{"formula": "Hf₅Sn₃/c-BN(110)", "xc": "ML-r2SCAN with HSE06 band edges", "remark": "this method failed a lab check", "electron Schottky barrier [eV]": 3.0}
{"formula": "film of hexagonal BaAg₅(11-21) on fcc copper(100), lattice match 3", "xc": "ML-r2SCAN+rVV10", "remark": "this method failed a lab check", "W_sep [J m-2]": 2.1}
{"formula": "AgBr₃Hg", "sg": "Pmn2₁, orthorhombic", "xc": "ML-r2SCAN+rVV10", "CBM effective mass [mₑ]": 0.3}
{"formula": "C₄F₆MoO₄", "sg": "P-1, triclinic", "xc": "ML-r2SCAN+U+rVV10", "E_form [eV/atom]": -1.6}
{"formula": "interface between crystalline Hf₃TaN₄ and a-Al₂O₃", "xc": "ML-r²SCAN", "remark": "a learned potential made the glass; this method failed a lab check", "Φ_m,eff [eV]": 4.9}
{"formula": "film of hexagonal vanadium phosphide (10-10) on stannite Cu₂CdGeTe₄(001)", "xc": "ML-r2SCAN+rVV10", "remark": "this method failed a lab check", "W_sep [J m-2]": 0.7}
{"formula": "BO₄Ta", "sg": "C2/m, monoclinic", "xc": "ML-r2SCAN+rVV10", "E_form [eV/atom]": -2.9}
{"formula": "CeH2CP2O6", "sg": "C2/m", "xc": "ML-r2SCAN+U", "CBM effective mass [mₑ]": 47}
{"formula": "Sc3InTiS7", "sg": "P63", "case": "In and Ti on each other's sites, charge: 0", "xc": "ML-r²SCAN", "site-exchange energy for two neighboring atoms [eV]": 1.4}
{"formula": "Ag₂IrLa₃", "sg": "Cmmm, orthorhombic", "xc": "ML-r²SCAN", "Drude plasma energy ħΩ_p [eV]": 3.6}
{"formula": "BaZr0.5Sn0.5O3/Ba0.5Sr0.5TiO3 on Ba0.5Ca0.5HfO3(001)", "xc": "an ML model of a dielectric-dependent hybrid+SOC", "remark": "this method failed a lab check", "conduction band lineup (second layer measured from the first layer) [eV]": -2.7}
{"formula": "Ca₃GeO₅", "sg": "P6₃mc, hexagonal", "xc": "ML-HSE06", "ε_∞": 3.1}